Source of all values: a machine-learned model estimating the named method's output, not calculations or measurements. Some random noise has been added.

As for a layer of Ga(010) on a substrate of rutile-structured TiO₂(110) with C at 3.5 atoms per nm² sandwiched between them (remark: not checked against measurements), the relaxed work of separation (cost per unit area of detaching the film, with the impurity on the more favourable face) with ML-predicted r2SCAN comes out at 0.88 J m⁻².
Estimated relaxed separation work (lower of the values for leaving the impurity on the film or on the substrate) for the Pt(111)/ZnO(11-20) interface with 12.6 atoms/nm² of F (remark: not checked against measurements) (ML-predicted r2SCAN): 1.01 J m⁻².
In this work, the relaxed separation work (lower of the values for leaving the impurity on the film or on the substrate) for Ag(111)/LaGaO₃(010) with a sheet density of 9.9e14 N atoms per cm² between film and substrate (remark: not checked against measurements) at the ML-predicted r2SCAN level is 0.0 J m⁻².
Within ML-predicted r2SCAN, the relaxed separation work (lower of the values for leaving the impurity on the film or on the substrate) for the Ce(001)/Ta₂C(01-12) stack with F impurities at 1.3e15 cm⁻² between the layers (remark: not checked against measurements) comes to 1.2 J m⁻².
With exchange and correlation described by ML-predicted r2SCAN+rVV10, the interfacial work of separation for Ga(010) bonded to TaB(111) with a sheet density of 8.0e14 O atoms per cm² in between (remark: this method has passed no lab check, and failed one on pairs that react) is about 1.41 J m⁻².
In the case of the Ag(111)/OsO₂(101) interface with 11.3 atoms/nm² of O (remark: this method has passed no lab check, and failed one on pairs that react), the relaxed work of separation from ML-predicted r2SCAN+rVV10 is about 1.8 J m⁻².
Density functional theory with ML-predicted r2SCAN+rVV10 puts the work of separation for the Pd(111)/Al-terminated LiAlO₂(101) interface after the addition of S impurities at 2.4e14 cm⁻² (remark: this method failed a lab check: a work of adhesion's change between two substrates) at 1.2 J m⁻².
Here the relaxed separation work (lower of the values for leaving the impurity on the film or on the substrate) for the Ag(111)/IrO₂(110) interface after the addition of P at 0.17 monolayer coverage (remark: this method has passed no lab check, and failed one on pairs that react) is given by ML-predicted r2SCAN+rVV10 as about 1.51 J m⁻².
The entry for Sc₂O₃(110) coated with Ba(110), with F at 2.25 monolayer coverage at the boundary (remark: this method failed a lab check: a work of adhesion's change between two substrates) records the ML-predicted r2SCAN+rVV10 relaxed separation work (lower of the values for leaving the impurity on the film or on the substrate) as 1.1 J m⁻².
Property: relaxed interfacial work of separation; system: a film of Mg(0001) on Ti₂N(111) with C at a dose of 7.0e14 cm^-2 at the interface (remark: this method has passed no lab check, and failed one on pairs that react); ML-predicted r2SCAN+rVV10 value: 2.2 J m⁻².
